ML estimates for real and hypothetical materials (not calculations).

* monoclinic CuLa2S4 (P21/c), (112) slab: ML-r2SCAN meta-GGA ionization potential 5.14 eV
* CaCuAs2O7 (P21/c), (010) surface: ML-r2SCAN meta-GGA ionization potential 6.97 eV
* triclinic Hg3Mg8OsS12 (P1), (2-12) slab: ML-r²SCAN+rVV10 ionization potential 5.08 eV
* monoclinic iron tungstate (FeWO4) (P2/c), (010) slab: ML-r2SCAN meta-GGA ionization potential 4.49 eV